# Neural-network predictions for real and hypothetical materials (not calculations)

With ML-r²SCAN, we obtain for tetragonal InPO4 (indium(III) phosphate) (#141) an electron effective mass along c of 0.39 m_0.
Calculations on orthorhombic Bi2 Cu3 Pt1 (#65) with ML-r²SCAN yield an imaginary part of the interband dielectric function at 1 eV of 43.5.
Calculations on trigonal Br3 H6 La3 S4 Se2 (#143) (at 300 K) with ML-r²SCAN yield a lattice thermal conductivity along [001] of 0.69 W m-1 K-1.
Calculations on monoclinic As5 Ba5 V1 (#12) with ML-r2SCAN+rVV10 yield a Debye characteristic temperature of 189 K.